single-layer TiS$_{3}$ supported on Pb(100) | ML-r²SCAN+rVV10 with HSE06 band edges (remark: this method failed a lab check) | electron barrier 0.2 eV
amorphous Ti61Si34Ta5 oxide | ML-DFT (r2SCAN) (remark: a learned potential made the glass) | static dielectric constant 14
In0.5625Al0.4375As/In0.625Ga0.375As on In0.3125Ga0.6875As0.5P0.5(001) | ML-HSE06 with spin–orbit coupling (remark: this method failed a lab check) | hole barrier from the first layer into the second -0.3 eV
PtSc$_{6}$N$_{2}$Se$_{3}$ (Amm2, orthorhombic) | ML-DFT (r2SCAN) | formation energy -1.8 eV per atom
NaRhO$_{2}$ (sodium rhodium oxide) (R-3m, rhombohedral), Sr replacing Na | ML-hybrid DFT (HSE06) (remark: further charges may be stable) | transition level above valence band (+1/0) 2.8 eV
amorphous Hf0.8Mg0.2O1.8 on Ge | ML-r²SCAN with hybrid band edges (remark: a learned potential made the glass; this method failed a lab check) | electron barrier 2.8 eV
a-SiO$_{2}$/a-HfO$_{2}$ (oxide layer: 75% Zr + 25% Ba) | ML-DFT (r2SCAN) (remark: a learned potential made the glass; this method failed a lab check; the HfO2 is largely crystalline) | threshold shift -0.53 V
Ni$_{3}$PdS (nickel palladium sulfide) (Im-3, cubic) | ML-DFT (r2SCAN) | predicted band gap 0.0 eV